Estimated by a model fitted to DFT

cubic lead telluride (100) on a monoclinic dicopper tin trisulfide (010) substrate by ML-estimated r²SCAN+rVV10 → work of separation (WoS) 0.64 J/m^2
fcc gold(111) on a hexagonal magnesium diboride (10-10) substrate by ML-estimated r²SCAN+rVV10 → work of separation (WoS) 2.33 J/m^2
orthorhombic ScAlN2(100) [wurtzite (11-20)] on a palmierite-type barium orthovanadate (0001) substrate by ML-estimated r²SCAN+rVV10 → work of separation (WoS) 0.97 J/m^2
fcc actinium(111) on an orthorhombic ruthenium diboride (110) substrate by ML-estimated r²SCAN+rVV10 → work of separation (WoS) 2.77 J/m^2
cubic iron(II,III) oxide (100) on a CrB-type nickel monoboride (010) substrate by ML-estimated r²SCAN+rVV10 → work of separation (WoS) 2.2 J/m^2
P63/mmc MnAs(10-10) on P42/mnm IrO2(101) by ML-estimated r²SCAN+rVV10 → work of separation (WoS) 2.01 J/m^2
cubic LaPd3(110) on a tetragonal Ta5Ge3(110) substrate by ML-estimated r²SCAN+rVV10 → work of separation (WoS) 3.71 J/m^2
P6/mmm HfB2(0001) on Pn-3m SiC2N4(111) by ML-estimated r²SCAN+rVV10 (remark: this method failed a lab check: work of separation) → work of separation (WoS) 2.44 J/m^2
tetragonal strontium disulfide (112) on a cubic potassium zinc fluoride (100) substrate by ML-estimated r²SCAN+rVV10 → work of separation (WoS) 1.08 J/m^2
CuPd(110) on NiGe(210) (MnP structure) by ML-estimated r²SCAN+rVV10 (remark: this method has passed no lab check, and failed one on pairs that react) → interfacial cleavage energy 2.96 J/m^2
tetragonal Ta2Se(001) on a hexagonal chromium aluminum carbide (0001) substrate by ML-estimated r²SCAN+rVV10 → work of separation (WoS) 1.89 J/m^2
lanthanum(111) on TaN-terminated ε-TaN-structured tantalum nitride (0001) by ML-estimated r²SCAN+rVV10 (remark: this method has passed no lab check, and failed one on pairs that react) → interfacial cleavage energy 3.45 J/m^2
hexagonal indium nitride (11-20) on an orthorhombic copper antimony disulfide (001) substrate by ML-estimated r²SCAN+rVV10 → work of separation (WoS) 1.24 J/m^2
P-6m2 WN(10-10) on Imma BaAg2(011) by ML-estimated r²SCAN+rVV10 → work of separation (WoS) 1.38 J/m^2
tetragonal barium molybdate (001) on an orthorhombic bismuth metasilicate (100) substrate by ML-estimated r²SCAN+rVV10 → work of separation (WoS) 0.9 J/m^2
CuPd(110) on tungsten disilicide (101) by ML-estimated r²SCAN+rVV10 (remark: this method has passed no lab check, and failed one on pairs that react) → interfacial cleavage energy 3.88 J/m^2
hexagonal PtSn(10-11) on a hcp lutetium(0001) substrate by ML-estimated r²SCAN+rVV10 → work of separation (WoS) 3.83 J/m^2
cubic ScPd3(110) on a tetragonal BaZrN2(001) substrate by ML-estimated r²SCAN+rVV10 (remark: this method failed a lab check: work of separation) → work of separation (WoS) 1.58 J/m^2
MAX-phase Ti2GaN(0001) on a monoclinic Ga4GeO8(20-1) substrate by ML-estimated r²SCAN+rVV10 (remark: this method failed a lab check: work of separation) → work of separation (WoS) 4.09 J/m^2
cubic lanthanum tristannide (110) on a tin selenide (100) (Pnma) substrate by ML-estimated r²SCAN+rVV10 (remark: this method failed a lab check: work of separation) → work of separation (WoS) 0.78 J/m^2
monoclinic hafnium tritelluride (001) on a tetragonal RuIn3(101) substrate by ML-estimated r²SCAN+rVV10 (remark: this method failed a lab check: work of separation) → work of separation (WoS) 1.08 J/m^2
Fm-3m Al(111) on P4/nmm PbBrF(001) by ML-estimated r²SCAN+rVV10 (remark: this method failed a lab check: work of separation) → work of separation (WoS) 0.28 J/m^2
P63/mcm Zr5Si3(10-11) on I4/mcm Ta2Ni(101) by ML-estimated r²SCAN+rVV10 → work of separation (WoS) 4.34 J/m^2
orthorhombic barium zinc fluoride (010) on a cubic boron nitride (110) substrate by ML-estimated r²SCAN+rVV10 → work of separation (WoS) 0.47 J/m^2
P63/mmc Zr2InN(0001) on P2/c YTaO4(001) by ML-estimated r²SCAN+rVV10 (remark: this method failed a lab check: work of separation) → work of separation (WoS) 2.23 J/m^2
cubic lanthanum(100) on a hexagonal LiPd(0001) substrate by ML-estimated r²SCAN+rVV10 → work of separation (WoS) 3.22 J/m^2
C2/m NbSb2(20-1) on P213 CoSi(110) by ML-estimated r²SCAN+rVV10 → work of separation (WoS) 1.67 J/m^2
hexagonal cobalt(0001) on a L12 VIr3(110) substrate by ML-estimated r²SCAN+rVV10 → work of separation (WoS) 4.46 J/m^2
Pm-3m ErMg(100) on F-43m InAs(100) by ML-estimated r²SCAN+rVV10 (remark: this method failed a lab check: work of separation) → work of separation (WoS) 2.81 J/m^2
zinc(0001) on tungsten monoboride (112) by ML-estimated r²SCAN+rVV10 (remark: this method has passed no lab check, and failed one on pairs that react) → interfacial cleavage energy 2.19 J/m^2
cubic tetrairon nitride (111) on a fcc platinum(111) substrate by ML-estimated r²SCAN+rVV10 → work of separation (WoS) 5.68 J/m^2
P-4m2 Ga2AsP(001) [zincblende (100)] on P42/nmc Zn3P2(001) by ML-estimated r²SCAN+rVV10 → work of separation (WoS) 1.13 J/m^2